Estimates, from a fitted model

For each compound: ML-estimated formation enthalpy [eV/atom]; ML-estimated bulk modulus B [gigapascals]; ML-estimated shear modulus [GPa]
Tb2SmBi2Cl3O6: -2.69, 79, 37.2
LiH₂SBr: -0.83, 15.6, 7.8
V₃FeO₉: -2.20, 65, 32.8
AsF₃: -2.19, 9.1, 7.0
Eu₂BClN₂: -1.74, 56, 27.1
Gd₃Rh₄: -0.71, 111, 32.3
ScI3: -1.40, 13.9, 9.2
Gd₅Sn₃: -0.81, 57, 36.2
NaCeBr₄: -2.12, 21.4, 9.3
HgH₂: 0.26, 14.6, 7.6
In₃SbO₇: -1.83, 178, 73
SiPdS₃: -0.66, 26.2, 13.4
Nd₂Eu₃O₇: -3.57, 130, 59
Hf₃Cr₂NiGe₃O₁₆: -2.63, 162, 80
LaAl₀.₃Pt₄.₇: -0.72, 189, 76
Na8CdSeO8 (P21/c): -1.61, 48.9, 24.2
MnF₁₄: -0.86, 9.3, 5.5
Sn₃Ir: -0.30, 108, 50
ScI₂: -1.33, 21.0, 12.0
Ge₂MgMnO₆: -2.27, 119, 60
Ga₂C₆: 0.34, 76, 50
Ti₂Ir: -0.67, 188, 68
Er₂OSe₂: -2.75, 87, 40.1
K₂Te₅: -0.54, 15.7, 9.0